Properties predicted by machine learning for possibly hypothetical materials (not first-principles results)

Formula	Symmetry	System	Theory	Result
Cu2BaTe3	Imm2	(192) surface	an ML model of the study of adsorption in HSE06+D4 (starting from r2SCAN's structures)	COOH adsorption energy (HSE06+D4) -0.67 eV
Ru5WTi6(112) surface	Immm	-	ML-r²SCAN	E_ads(H) from r2SCAN -1.12 eV
pyrite-type osmium dioxide(111) surface	-	-	ML-BEEF-vdW, on RPBE's structures	BEEF-vdW sulfur adsorption energy E_ads -0.28 eV
Ni6Cu4MnP4(110) surface	C2/m	-	ML-RPBE	S adsorption energy (RPBE) -1.18 eV
AlPdLa4(100) surface	P2_1/m	-	ML-RPBE	H adsorption energy (RPBE) -0.71 eV
Cu4PtTi(110) surface	F-43m	-	ML-RPBE	adsorption energy of OH calculated with the RPBE functional -1.13 eV
MgGeSb2(110) surface	I-42d	-	an ML model of the study of adsorption in HSE06+D4 (starting from r2SCAN's structures)	NH3 adsorption energy (HSE06+D4) -1.27 eV
platinum disulfide(0001) surface	P-3m1	-	ML-RPBE	H adsorption energy (RPBE) 0.93 eV
CuLaSb2(101) surface	P4/nmm	-	ML-r²SCAN	E_ads(C) from r2SCAN 3.58 eV
TlFeB2O6(0001) surface	R-3	-	an ML model of the study of adsorption in HSE06+D4 (starting from r2SCAN's structures)	NH3 adsorption energy (HSE06+D4) -1.43 eV
Na2Pt3P	R-3m	(0001) surface	ML-RPBE	H adsorption energy (RPBE) -0.25 eV
V2Te	P4/nmm	(001) surface	ML-RPBE	adsorption energy of OH calculated with the RPBE functional 1.19 eV
CaTlN(111) surface	P4/nmm	-	ML-RPBE	S adsorption energy (RPBE) -0.92 eV
Ga3IrSn(101) surface	Pnma	-	an ML model of the study of adsorption in HSE06 (starting from r2SCAN's structures)	ΔE_S* (HSE06) -0.98 eV
V2CSe2(10-10) surface	P-3m1	-	ML-r²SCAN	E_ads(H) from r2SCAN -0.43 eV
TiO2	Fd-3m	(100) surface	an ML model of the study of adsorption in HSE06+D4 (starting from r2SCAN's structures)	CO adsorption energy (HSE06+D4) -0.48 eV